Estimated by a model fitted to DFT

{"compound": "antifluorite Ir2P(100) grown on orthorhombic ScGe(010)", "method": "estimated r2SCAN+rVV10", "ideal work of separation (W_sep) [J m⁻²]": 4.76}
{"compound": "WC-type MoP(10-11) grown on hexagonal LiPd(10-11)", "method": "estimated r2SCAN+rVV10", "ideal work of separation (W_sep) [J m⁻²]": 2.59}
{"compound": "P63/mmc Mg(0001) on I4/mmm La2BiO2(101)", "method": "estimated r2SCAN+rVV10", "ideal work of separation (W_sep) [J m⁻²]": 1.15}
{"compound": "Co(0001) on top of Al2SiO5(101) (andalusite type)", "method": "estimated r2SCAN+rVV10", "remark": "this method failed a lab check: a work of adhesion's change between two substrates", "separation work [J m⁻²]": 0.98}
{"compound": "Pm-3m YPt3(100) on I-43d Cu15Si4(100)", "method": "estimated r2SCAN+rVV10", "ideal work of separation (W_sep) [J m⁻²]": 4.05}
{"compound": "Fm-3m Rh(110) on Cmcm BaPd(010)", "method": "estimated r2SCAN+rVV10", "ideal work of separation (W_sep) [J m⁻²]": 2.2}
{"compound": "P-62m Pd2Si(0001) on Pm-3m ScRh3(111)", "method": "estimated r2SCAN+rVV10", "ideal work of separation (W_sep) [J m⁻²]": 3.65}
{"compound": "Pnma NiGe(011) on P42/mnm MoO2(100)", "method": "estimated r2SCAN+rVV10", "ideal work of separation (W_sep) [J m⁻²]": 1.01}
{"compound": "Fm-3m LaMg3(111) on Fm-3m Cu(110)", "method": "estimated r2SCAN+rVV10", "ideal work of separation (W_sep) [J m⁻²]": 2.72}
{"compound": "cubic Rb2Se(111) grown on cubic KMnF3(111)", "method": "estimated r2SCAN+rVV10", "ideal work of separation (W_sep) [J m⁻²]": 0.9}
{"compound": "hexagonal MoN(10-10) grown on hexagonal WN(10-10)", "method": "estimated r2SCAN+rVV10", "ideal work of separation (W_sep) [J m⁻²]": 3.09}
{"compound": "Zr(0001) on top of RhSi(001) (FeSi type)", "method": "estimated r2SCAN+rVV10", "remark": "this method has passed no lab check, and failed one on pairs that react", "separation work [J m⁻²]": 3.97}
{"compound": "fcc Rh(100) grown on trigonal HfS2(0001)", "method": "estimated r2SCAN+rVV10", "remark": "this method failed a lab check: work of separation", "ideal work of separation (W_sep) [J m⁻²]": 1.64}
{"compound": "hexagonal MoC(10-11) grown on monoclinic Pt3Si(11-1)", "method": "estimated r2SCAN+rVV10", "ideal work of separation (W_sep) [J m⁻²]": 3.81}
{"compound": "rhombohedral LaAlO3(11-20) grown on perovskite YScO3(100)", "method": "estimated r2SCAN+rVV10", "ideal work of separation (W_sep) [J m⁻²]": 3.42}
{"compound": "cubic La(111) grown on cubic LaPt2(111)", "method": "estimated r2SCAN+rVV10", "ideal work of separation (W_sep) [J m⁻²]": 2.57}
{"compound": "K(110) on LiTaO3(10−10) (lithium niobate structure)", "method": "estimated r2SCAN+rVV10", "remark": "this method failed a lab check: a work of adhesion's change between two substrates", "separation work [J m⁻²]": 0.81}
{"compound": "cubic Mo3Si(100) grown on cubic Rb2Se(111)", "method": "estimated r2SCAN+rVV10", "remark": "this method failed a lab check: work of separation", "ideal work of separation (W_sep) [J m⁻²]": 0.99}
{"compound": "orthorhombic Cs2P3(001) grown on 4H SiC(10-10)", "method": "estimated r2SCAN+rVV10", "ideal work of separation (W_sep) [J m⁻²]": 0.59}
{"compound": "Au(111) on top of Zr-ended Zr2SnC(0001) (211 MAX type)", "method": "estimated r2SCAN+rVV10", "remark": "this method has passed no lab check, and failed one on pairs that react", "separation work [J m⁻²]": 3.92}
{"compound": "tetragonal TaMoN(001) grown on rock-salt TbTe(100)", "method": "estimated r2SCAN+rVV10", "ideal work of separation (W_sep) [J m⁻²]": 1.19}
{"compound": "cubic KCl(100) grown on monoclinic Ga2S3(010)", "method": "estimated r2SCAN+rVV10", "ideal work of separation (W_sep) [J m⁻²]": 0.23}
{"compound": "hexagonal Hf5Ge3(0001) grown on zinc-blende BeTe(111)B", "method": "estimated r2SCAN+rVV10", "remark": "this method failed a lab check: work of separation", "ideal work of separation (W_sep) [J m⁻²]": 1.94}
{"compound": "Fd-3m TiW(100) [bcc (100)] on I4/mmm SrO2(001)", "method": "estimated r2SCAN+rVV10", "remark": "this method failed a lab check: work of separation", "ideal work of separation (W_sep) [J m⁻²]": 6.78}